Estimated by a model fitted to DFT

Within surrogate HSE06, substitutional Ge on the Ga site paired with a Na interstitial defect in β-Ga2O3 (space group C2/m) (remark: shallow levels aren't counted) is found to have a (2+/0) level relative to the valence band maximum of 4.03 eV.
Within ML-HSE06, substitutional Sr on the Al site paired with a Li interstitial defect in wurtzite AlN (remark: shallow levels aren't counted) is found to have a (+/0) level relative to the valence band maximum of 0.82 eV.